Predictions of a model fitted to DFT (not first-principles results):

## SnGe7Te8 in R3m, Cu on Sn's site
an ML model of the study of a defect (r²SCAN+rVV10, against HSE06's band edges) results
remark: further charges may be stable
defect formation energy for a midgap Fermi level, minimized over the allowed atomic chemical potentials: -0.25 eV

## gallium antimonide (110) with an osmium overlayer
ML-DFT (r2SCAN) results
interfacial energy: 1.64 J/m²

## La₄SiPTe₂ in P2/m, monoclinic
ML-r²SCAN+rVV10 results
plasma frequency ω$_p$: 3.02 eV

## Cu2CoSiO5 in C2/m
ML-r²SCAN+U results
m$_h$: 6.5 m₀

## β-AlGa$_{0.5}$In$_{0.5}$O$_3$/β-Ga$_{1.5}$Al$_{0.5}$O$_3$, strained to β-Al$_{0.75}$In$_{0.25}$GaO$_3$ (−201)
an ML model of a dielectric-dependent hybrid + SOC results
remark: this method failed a lab check
valence-band edge of β-AlIn$_{0.5}$Ga$_{0.5}$O$_3$ above that of β-Al$_{0.5}$Ga$_{1.5}$O$_3$: 0.25 eV

## Y$_6$TeO$_{12}$ in R-3, F substituting for Te
ML-DD-RSH-CAM results
remark: further charges may be stable
donor level (0/+) above E$_v$: 2.13 eV

## sodium tantalate/strontium titanate, strained to PrScO$_3$ (001)
an ML model of a dielectric-dependent hybrid + SOC results
remark: this method failed a lab check
conduction-band edge of SrTiO$_3$ above that of NaTaO$_3$: -0.29 eV

## P4/mbm Nb3B2(100) on Fm-3m LiBr(100)
ML-r²SCAN+rVV10 results
remark: this method failed a lab check
W$_{sep}$: 0.87 J/m²